Machine-learning estimates:

When the point defect N$_{O}$ in barium cyanate (BaC$_{2}$O$_{2}$N$_{2}$) [No. 161] is calculated with ML-HSE06 hybrid DFT (remark: further charges may be stable), the transition level above valence band (+1/0) is 0.6 eV.

We ran ML-HSE06 hybrid DFT on Mn on Sc's site in ScInS3 [Cmc21] (remark: further charges may be stable) and found that its transition level above valence band (+1/0) is 0.1 eV.

We ran ML-HSE06 hybrid DFT on the point defect V$_{Ta}$ in CoTaSi [No. 216] (remark: further charges may be stable) and found that its transition level above valence band (+1/0) is 0.8 eV.

We ran ML-HSE06 hybrid DFT on the point defect V$_{O}$ in Ni$_{3}$CoTi$_{4}$Ac$_{8}$O$_{24}$ [No. 14] (remark: further charges may be stable) and found that its transition level above valence band (+1/0) is 3.1 eV.